Machine-learning estimates for possibly hypothetical materials (not calculations).

| Compound | Space group | System | Functional | Remark | Valence band maximum below the vacuum level [eV] |
|---|---|---|---|---|---|
| C3A | I4/mmm | (105) surface plane, from the bulk band edges | ML-HSE06 | - | 5.14 |
| Ac4N2S3 | Pnnm | (010) surface plane, from the bulk band edges | ML-HSE06 | - | 4.47 |
| LaBiO3 | R3c | (41-50) surface plane, from the bulk band edges | ML-HSE06 | - | 5.50 |
| Ba(N3)Cl | P21/m | (001) surface plane, from the bulk band edges | ML-HSE06 | - | 6.83 |
| Ca2PS3N | Pnma | (100) surface plane, from the bulk band edges | ML-HSE06 | - | 5.87 |
| Sr3Ge4P6 | P21/m | (011) surface plane, from the bulk band edges | ML-r2SCAN | - | 3.80 |
| AgErCl4 | P2/c | (100) surface plane, from the bulk band edges | ML-r2SCAN+rVV10 | 4f levels left out | 7.02 |
| hafnium titanate | I41/a | (110) surface plane, from the bulk band edges | ML-HSE06 | - | 8.34 |
| RbBa4Sb3O | I4/mcm | (112) surface plane, from the bulk band edges | ML-r2SCAN | - | 2.36 |
| Cu2GaInTe4 | P-1 | (001) surface, from the bulk band edges | ML-HSE06 | - | 4.98 |
| Cs3GeTe3 | C2/c | (001) surface plane, from the bulk band edges | ML-HSE06 | - | 3.69 |
| NaHgGaS3 | Cm | (010) surface plane, from the bulk band edges | ML-HSE06 | - | 6.15 |
| La9GeIr2N12F3 | P1 | (100) surface plane, from the bulk band edges | ML-r2SCAN | - | 2.80 |
| Rb2MoOF5 | I4mm | (100) surface plane, from the bulk band edges | ML-HSE06 | - | 6.35 |
| HgZn2S3 | Cc | (010) surface plane, from the bulk band edges | ML-HSE06 | - | 6.50 |
| diantimony tritelluride | P-1 | (001) surface plane, from the bulk band edges | ML-r2SCAN+rVV10 | - | 4.80 |
| C10H26IKN2O6 | P-1 | (001) surface plane, from the bulk band edges | ML-r2SCAN+rVV10 | - | 5.32 |
| Rb3NbF7 | Cm | (10-1) surface plane, from the bulk band edges | ML-HSE06 | - | 3.88 |
| NaMnAsO4 | Pnma | (012) surface, from the bulk band edges | ML-r2SCAN+U | - | 5.76 |
| lead metatantalate | C2/c | (510) surface plane, from the bulk band edges | ML-HSE06 | - | 7.53 |
| SrMnPt2O6 | P1 | (2-10) surface plane, from the bulk band edges | ML-HSE06 | - | 5.75 |
| MnTcF6 | P-1 | (110) surface, from the bulk band edges | ML-HSE06 | - | 8.25 |
| KCr2SrS4 | Cmc21 | (100) surface plane, from the bulk band edges | ML-HSE06 | - | 4.53 |
| Bi2MgSe4 | Fd-3m | (111) surface plane, from the bulk band edges | ML-HSE06 | - | 5.29 |
| MnMo2F12 | P-1 | (001) surface plane, from the bulk band edges | ML-HSE06 | - | 8.31 |
| LiC2(AsO4)3 | R-3c | (10-14) surface plane, from the bulk band edges | ML-HSE06 | - | 8.87 |
| RbKS | P4/nmm | (100) surface plane, from the bulk band edges | ML-HSE06 | - | 3.75 |
| Y3CuSnO7 | P63 | (10-10) surface plane, from the bulk band edges | ML-HSE06 | - | 5.78 |
| strontium monoselenide | Pm-3m | (211) surface plane, from the bulk band edges | ML-HSE06 | - | 4.35 |
| NbAsO5 | P-1 | (102) surface, from the bulk band edges | ML-r2SCAN | - | 8.70 |
| Sr2InNbO6 | R3m | (11-20) surface, from the bulk band edges | ML-HSE06 | - | 7.30 |
| Cs2Sb4S7 | P21/c | (110) surface plane, from the bulk band edges | ML-r2SCAN | - | 4.57 |